| Formula | Functional | Remark | Conduction-edge offset (barrier for electrons) [eV] |
|---|---|---|---|
| amorphous Sm2O3 on Ga2AsP | ML-r²SCAN with hybrid band edges | a learned potential made the glass; this method failed a lab check; 4f levels left out | 1.2 |
| amorphous Al0.9Y0.1O1.5 on GaN | ML-r²SCAN with hybrid band edges | a learned potential made the glass; this method failed a lab check | 2.4 |
| a-Ti0.5Sr0.5O1.09N0.27/GaN interface | ML-r²SCAN with hybrid band edges | a learned potential made the glass; this method failed a lab check | 1.5 |
| a-B0.6Sc0.4O1.5/single-layer MoTe2 interface | ML-r²SCAN with hybrid band edges | a learned potential made the glass; this method failed a lab check | 2.3 |
| a-B0.9Ga0.1O1.5/single-layer MoSe2 interface | ML-r²SCAN with hybrid band edges | a learned potential made the glass; this method failed a lab check | 2.6 |
| amorphous Ti0.6Ca0.4O1.6 on 4H-SiC | ML-r²SCAN with hybrid band edges | a learned potential made the glass; this method failed a lab check | -0.3 |
| a-Sb0.7Mg0.3O2.05/single-layer WSe2 interface | ML-r²SCAN with hybrid band edges | a learned potential made the glass; this method failed a lab check | -1.2 |
| a-ZnO0.86N0.1/4H-SiC interface | ML-r²SCAN with hybrid band edges | a learned potential made the glass; this method failed a lab check | -1.8 |